Estimates, from a fitted model

Columns: ML-estimated band gap E_g [electron volts]; ML-estimated bulk modulus [GPa]; ML-estimated Debye temperature θ_D [K]; ML-estimated electronic dielectric constant; ML-estimated point of fusion [K]
BeSiAs2: 1.70 87 457 9.4 1697
Sr2BaTeO6: 4.09 107 373 3.49 2227
K3NaIrO4: 1.08 39.5 268 3.55 1054
Ba2Se3Hg: 1.97 38.9 176 6.4 1365
Bi0.89PbSb1.11Te4: 0.19 39.5 161 37.4 868
Ba1.4Sr0.6InTaO6: 4.04 149 431 4.21 2260
sodium dititanate: 3.84 85 525 3.53 1355
tetragonal V0.97Sn0.03O2 (P4_2/mnm, no. 136): 0.69 224 671 8.2 1830
Cs2Cd0.3Hg5.7S7: 1.66 36.8 147 5.9 963
Au5C3N: 1.60 59 149 8.1 907
Tl2Hg3Te1.2Se2.8: 1.16 25.5 113 10.2 800
Na0.9Li0.1I: 5.60 16.6 165 3.11 839
Nb0.88V0.12S3: 1.11 34.4 275 8.3 1122
Zn0.97Ga0.01P0.03S0.99: 3.45 77 342 5.2 1777
KBiSe0.6S1.4: 1.16 38.4 212 8.1 1091
Sn0.09Pb0.91Se: 0.12 52 172 24.4 1280